Surrogate-model predictions for real and hypothetical materials (not calculations):

formula; symmetry; case; method; result
hafnium beryllium copper silicide Hf₃Be₅Cu₅Si₂; P-62m; -; ML-r2SCAN meta-GGA; solar absorptance at zero transmittance 44.9 %
manganese boride MnB₄; Immm; -; ML-r2SCAN meta-GGA; Debye temperature θD from the average phonon frequency 1144 K
LiHgAsO₄; P-1; at 300 K; ML-r2SCAN+rVV10; specific-heat-weighted anharmonic phonon linewidth in percent of frequency 3.35
V5Sc3; P-3; -; ML-r2SCAN meta-GGA; unsigned degree of spin polarisation at EF 0.5 %